Learned estimates of DFT results for known or invented materials.

At the ML-r2SCAN level, Cu and Sc on each other's sites in ScCu (space group Pm-3m) (charge: 0) shows a formation energy of a pair of neighbouring anti-site defects of 1.96 eV.
According to ML-HSE06, Ba2TeO5 (space group Pnma, #62) has a predicted Eg of 4.12 eV.
At the ML-r2SCAN level, CdPt2GaCo3O11 (space group Pmc2_1, #26) (temperature: 300) shows a directionally averaged lattice thermal conductivity κl at room temperature for a monoisotopic composition (Peierls–Boltzmann equation, r2SCAN) of 17.1 W/mK.
According to ML-r2SCAN, ordered Ga2.5Al7.5O13 (space group Cm, #8) has an εs of 12.5.
According to ML-r2SCAN, Ca2LaNbO6 (space group Pc, #7) (remark: without LO-TO splitting) has a highest-frequency Γ mode without LO–TO splitting of 744 cm-1.
At the ML-HSE06 level, the Ba vacancy in KBaBiWO6 (space group R3, #146) (remark: further charges may be stable) shows a (1+/0) donor level above the valence band of 0.33 eV.
According to ML-r²SCAN+rVV10, amorphous C43H16B25N16 at 3.118 g/cm³ (remark: a learned potential made the glass) has a ΔE_form of 0.16 eV per atom.
At the ML-r²SCAN+U level, SrCr2O4 (space group Fd-3m, #227) (remark: without LO-TO splitting) shows a highest-frequency Γ mode without LO–TO splitting of 657 cm-1.
At the ML-r2SCAN level, Mg2SnSiAs4 (space group I-42m) (remark: without LO-TO splitting) shows a highest-frequency Γ mode without LO–TO splitting of 384 cm-1.
At the ML-r²SCAN+rVV10 level, Cs5Mo4OsN8 (space group Immm, #71) shows a plasma frequency of 1.79 eV.
At the ML-r²SCAN with HSE06 band edges level, the H interstitial in xenotime holmium orthophosphate (at the chemical potential limit most favorable to the defect) (remark: further charges may be stable) shows a defect formation energy E^f for a mid-gap Fermi level of 2.25 eV.
According to ML-r²SCAN+rVV10 with HSE06 band edges, P4/mmm NbRu(101) on R-3m Ba3Nb2O8(01-12) (remark: this method failed a lab check) has an electron Schottky barrier of 1.67 eV.